Estimates, from a fitted model

Columns: ML-estimated band-gap energy [electron volts]; ML-estimated thermal conductivity [W/mK]; ML-estimated volume per atom V₀ [Å³]; ML-estimated volume modulus [GPa]
Cs2RbGdBr6: 4.76, 0.60, 41.2, 14
Sr2YbSbO6: 3.53, 3.23, 13.71, 140
CsYb0.7Lu6.3Se11: 1.52, 1.33, 28.0, 47
Gd0.06Sc0.94ZnO2: 4.03, 4.31, 12.40, 140
GaSbS3: 2.13, 1.39, 24.2, 26
P0.89Sb0.11Ga: 1.92, 21.4, 21.1, 80
Cu1.6Zn1.25Sn0.784Ge0.196Se4: 1.13, 2.53, 23.0, 56
Sc3Nb2Cr3Co2O17: 2.03, 2.36, 11.09, 170
Ga0.8Hg0.2Sb0.9Te0.1: 0.42, 2.67, 29.2, 57
V2Cu2.92Cd0.08O8: 1.97, 2.26, 11.93, 58
Sr2.85Ba0.15Bi1.06N0.97O0.05: 0.88, 1.24, 28.7, 49
Pr2MnZnO6: 2.02, 2.32, 11.73, 170
NF3: 9.68, 2.02, 15.70, 3.8
Cd3InHg6SbTe12: 0.73, 0.479, 32.6, 33
Ca3Lu2MgSi2O11: 6.56, 2.17, 12.20, 130
Cs3Nb2FSe11: 1.48, 0.56, 31.3, 16
Ag2S2Pt: 0.79, 0.86, 18.55, 73
Si0.7Ge0.3O2: 7.32, 5.2, 12.79, 43
Tl0.02Na0.98LiHgS2: 2.17, 0.99, 20.9, 33
Ba2As1.14In0.86Se5: 1.93, 0.56, 29.1, 39
CrBi2Cl2O11: 2.95, 1.11, 14.81, 37
PbO0.45Se0.35S0.2: 0.75, 0.90, 23.9, 47
SrY2ZnO5: 4.78, 2.33, 13.23, 130
Ta2Cu2Se7: 0.72, 1.53, 22.0, 38
Nb2AgPSe10: 1.29, 1.07, 25.0, 27
Sn0.6Ge2.4Bi2Te6: 0.29, 0.59, 30.1, 38
Ba2Al9AgTe2Se14: 2.82, 0.63, 27.0, 34
Ho0.51Dy0.49Br3: 4.75, 0.83, 34.7, 19
Zn0.9Hg0.1O: 2.54, 7.5, 12.42, 140
RbSc3S5: 2.19, 2.51, 23.0, 57
La3TaO7: 4.29, 1.32, 14.93, 120
RbCuHfSe3: 1.08, 0.84, 24.9, 37